Hf3Rh5–Ge(111) interface | ML-r²SCAN with HSE06 band edges (remark: this method failed a lab check) | electron barrier: 0.59 eV
TaPt3 on SiGe(001) | ML-r²SCAN with HSE06 band edges (remark: this method failed a lab check) | electron barrier: 0.75 eV
IrSn2–ZnS(001) interface | ML-r²SCAN with HSE06 band edges (remark: this method failed a lab check) | electron barrier: 1.60 eV
TiCo2Ga on H-terminated diamond(001) | ML-r²SCAN with HSE06 band edges (remark: this method failed a lab check) | electron barrier: 4.86 eV
Hf3Rh5 on AlN(10-10) | ML-r²SCAN with HSE06 band edges (remark: this method failed a lab check) | electron barrier: 2.76 eV
WRh3–InP(100) interface | ML-r²SCAN with HSE06 band edges (remark: this method failed a lab check) | electron barrier: 0.44 eV
TiNi2Ga on InGaAs2(110) | ML-r²SCAN with HSE06 band edges (remark: this method failed a lab check) | electron barrier: -0.25 eV
ZrGe–GaN(10-10) interface | ML-r²SCAN with HSE06 band edges (remark: this method failed a lab check) | electron barrier: 0.77 eV
Cu3Se2–AlGaSb2(110) interface | ML-r²SCAN with HSE06 band edges (remark: this method failed a lab check) | electron barrier: 0.57 eV
CoAs on AlGaSb2(110) | ML-r²SCAN with HSE06 band edges (remark: this method failed a lab check) | electron barrier: 0.43 eV
VP–c-BN(110) interface | ML-r²SCAN with HSE06 band edges (remark: this method failed a lab check) | electron barrier: 3.12 eV
LaNi5–Si(110) interface | ML-r²SCAN with HSE06 band edges (remark: this method failed a lab check) | electron barrier: 0.50 eV
Nb3Te–Ge(100) interface | ML-r²SCAN with HSE06 band edges (remark: this method failed a lab check) | electron barrier: 0.57 eV
TiPt8–Si(110) interface, with Bi segregated at the interface | ML-r²SCAN with HSE06 band edges (remark: this method failed a lab check) | electron barrier: 0.58 eV
Ti2AlN on diamond(001) | ML-r²SCAN with HSE06 band edges (remark: this method failed a lab check) | electron barrier: 3.85 eV
V3Pd–In2AsP(001) interface | ML-r²SCAN with HSE06 band edges (remark: this method failed a lab check) | electron barrier: 0.03 eV